ML estimates for real and hypothetical materials (not first-principles results)

ML-r²SCAN+rVV10 predicts that Pnma CaSnO3(100) on Pnma Ru4Si3(001) (remark: this method failed a lab check) has a work of separation W_sep of 2.31 J m⁻².
ML-r2SCAN meta-GGA predicts that ZrRh2Pt8 (C2/m) has a formation enthalpy of -0.39 eV per atom.
ML-r2SCAN meta-GGA gives Nb2InBa (P63/mmc) a formation enthalpy of 0.02 eV per atom.
ML-r2SCAN meta-GGA gives CuAl on top of 6H-SiC (000-1) an interface energy per unit area of 1.99 J m⁻².
ML-r2SCAN meta-GGA predicts that NbH2 on top of Ge (001) has an interface energy per unit area of 1.15 J m⁻².
ML-r²SCAN+U gives Cr2GeO5 (Pmmn) a formation enthalpy of -2.14 eV per atom.
ML-r2SCAN meta-GGA gives the Y-Ta-Mn-Rh compound Y3Ta2MnRh16 (P4bm) a plasma frequency of 4.00 eV.
ML-r²SCAN+rVV10 with HSE06 band edges gives trigonal Co2AlSi2 (11-20) on cubic HfO2 (110) (remark: this method failed a lab check) an n-SBH of 1.67 eV.
ML-r2SCAN meta-GGA gives Ca4SnAs4 (Cc) an electronic dielectric constant of 9.3.
ML-HSE06 with spin-orbit coupling where it matters, averaged at 300 K, over all directions gives MgHg2Se2S (Cmc2_1) a HSE06 mean hole effective mass mh* of 0.99 m0.
ML-r2SCAN meta-GGA predicts that a (10-10)-oriented surface of Cr-Al compound Cr5Al3 (P6_3/mcm) has a specific surface energy of 1.92 J m⁻².
ML-r2SCAN meta-GGA predicts that thallium magnesium cadmium fluoride (Tl3Mg2CdF9) (C2/c) has a bulk modulus K of 62 GPa.